Machine-learning estimates, not calculations

ML-predicted r2SCAN+rVV10 gives orthorhombic Cu3Sn(100) grown on orthorhombic BaPd(010) an interface separation energy of 1.4 J/m².

ML-predicted r2SCAN+rVV10 predicts that F-43m AlSb(110) on Pnma GeS(001) has an interface separation energy of 0.43 J/m².

ML-predicted r2SCAN+rVV10 gives hexagonal Ti5Si3(10-10) grown on B2 TbMg(110) an interface separation energy of 2.68 J/m².

ML-predicted r2SCAN+rVV10 predicts that I-4 Ni3P(110) on P63/mmc CrSb(0001) has an interface separation energy of 2.79 J/m².

ML-predicted r2SCAN+rVV10 predicts that tetragonal CoPt(001) grown on cubic NaBr(110) (remark: this method failed a lab check: work of separation) has an interface separation energy of 0.79 J/m².

ML-predicted r2SCAN+rVV10 predicts that bcc W(110) grown on δ-Ni2Si(101) has an interface separation energy of 4.85 J/m².

ML-predicted r2SCAN+rVV10 predicts that cubic CeO2(111) grown on trigonal La2O3(01-11) has an interface separation energy of 1.61 J/m².

ML-predicted r2SCAN+rVV10 predicts that cubic Cu3Au(110) grown on trigonal SiTe2(0001) has an interface separation energy of 1.53 J/m².

ML-predicted r2SCAN+rVV10 gives monoclinic Nb2Se3(10-1) grown on hexagonal Ru(0001) an interface separation energy of 1.85 J/m².

ML-predicted r2SCAN+rVV10 gives cubic HfRu(110) grown on antiperovskite Ti3AlN(100) an interface separation energy of 3.6 J/m².

ML-predicted r2SCAN+rVV10 gives the ThO2(110)–CoAl(110) interface (remark: this method failed a lab check: a work of adhesion's change between two substrates) a work of interfacial separation per unit area of 1.05 J/m².

ML-predicted r2SCAN+rVV10 gives the Zr-ended SrZrO3(101)–V(110) interface (remark: this method failed a lab check: a work of adhesion's change between two substrates) a work of interfacial separation per unit area of 2.19 J/m².

ML-predicted r2SCAN+rVV10 predicts that cubic SrS(100) grown on cubic InSb(100) has an interface separation energy of 0.44 J/m².

ML-predicted r2SCAN+rVV10 gives cubic Ca(110) grown on fcc Ag(110) an interface separation energy of 1.94 J/m².

ML-predicted r2SCAN+rVV10 gives Pnma NiSi(011) on Pca21 HfO2(100) (remark: this method failed a lab check: work of separation) an interface separation energy of 1.53 J/m².

ML-predicted r2SCAN+rVV10 predicts that the YVO4(110)–Cu3Au(111) interface (remark: this method failed a lab check: a work of adhesion's change between two substrates) has a work of interfacial separation per unit area of 0.68 J/m².

ML-predicted r2SCAN+rVV10 predicts that L12 ThRh3(110) grown on hexagonal Pt2Si3(10-10) has an interface separation energy of 4.43 J/m².

ML-predicted r2SCAN+rVV10 gives tetragonal YB4(100) grown on orthorhombic Ti9Se2(010) an interface separation energy of 2.05 J/m².

ML-predicted r2SCAN+rVV10 predicts that the IrO2(110)–In(101) interface (remark: this method has passed no lab check, and failed one on pairs that react) has a work of interfacial separation per unit area of 2.3 J/m².

ML-predicted r2SCAN+rVV10 predicts that tetragonal Ti2N(110) grown on CsCl-type NdZn(110) has an interface separation energy of 2.64 J/m².

ML-predicted r2SCAN+rVV10 gives orthorhombic RuAs2(010) grown on pyrite-type PtAs2(110) an interface separation energy of 1.56 J/m².

ML-predicted r2SCAN+rVV10 predicts that hexagonal Zr(10-10) grown on hexagonal Cr2AlC(0001) has an interface separation energy of 4.42 J/m².

ML-predicted r2SCAN+rVV10 predicts that P63mc ZnS(10-10) [4H polytype] on Cmm2 V2MoO8(010) has an interface separation energy of 0.94 J/m².

ML-predicted r2SCAN+rVV10 gives Fm-3m SrS(100) on I-42d CdSnAs2(100) an interface separation energy of 0.28 J/m².